Estimates, from a fitted model

For each compound: ML-estimated Debye temperature [kelvin]; ML-estimated coefficient of thermal conductivity [W m⁻¹ K⁻¹]
Ta-Fe-Ni compound TaFeNi₂ (Fm3̄m): 360 24.8
La-Al-Tl-Sn compound LaAlTl₀.₁Sn₀.₉: 310 1.86
La3Gd: 150 8.8
Al2W3C: 290 7.5
KFeAs: 240 4.98
MoZn₂P₁₂ (molybdenum zinc phosphide): 490 6.0
Mo₀.₇W₀.₃O₂ (molybdenum tungsten oxide): 520 12.4
Ba₀.₈₅Ir₃.₉₈Sb₀.₀₂P₁₂: 390 8.7